Machine-learning estimates

Calculations on ZnSe(001) contacted by TaIr3 with ML-r²SCAN yield a specific interfacial energy of 1.7 J/m^2.

Calculations on InGaP2(001) contacted by EuSi2 with ML-r²SCAN yield a specific interfacial energy of -0.4 J/m^2.

With ML-r²SCAN, we obtain for Zr on CdS(10-10) a specific interfacial energy of -1.8 J/m^2.

With ML-r²SCAN, we obtain for BP(001) contacted by Mg2La a specific interfacial energy of -0.2 J/m^2.

Calculations on ZnSe(110) contacted by ErAu with ML-r²SCAN yield a specific interfacial energy of -0.9 J/m^2.

With ML-r²SCAN, we obtain for AlGaN2(000-1) contacted by LaH2 a specific interfacial energy of 0.5 J/m^2.

Calculations on RuZn3 on CdZnTe2(001) with ML-r²SCAN yield a specific interfacial energy of 0.8 J/m^2.

Calculations on Ga2AsP(110) contacted by Ir with ML-r²SCAN yield a specific interfacial energy of 0.8 J/m^2.